Surrogate-model predictions

Calculations on Ru on Si's site next to S on C's site in 4H-SiC (P63mc) with estimated HSE06 yield a binding energy E_b ((Ru_Si-S_C)[2+] formed from Ru_Si[0] + S_C[2+], > 0 is attractive) of 0.78 eV.

Calculations on a N atom occupying an O lattice site next to a K interstitial in wurtzite zinc monoxide (P6_3mc, #186) with ML-HSE06 yield a binding energy E_b ((N_O-K_i)[+] formed from N_O[0] + K_i[+], > 0 is attractive) of 0.14 eV.